Estimates for ideal, clean interfaces

a film of tetragonal Nb3Si (100) on fcc Pb (100) was studied in surrogate r²SCAN+rVV10, where its interface separation energy equals 2.12 J m-2.